Properties predicted by machine learning for known or invented materials (not calculations):

Calculations on a (21-31) slab of CaGeO3 [#161] with ML-DFT (r2SCAN) yield a γ_surf of 1.3 J/m^2.
With an ML model of the study of a defect (r²SCAN, against HSE06's band edges), we obtain for interstitial Cd in InGa7As8 [F-43m] (remark: further charges may be stable) a formation energy of the defect with the Fermi level at mid-gap, under growth conditions that favour it of 2.4 eV.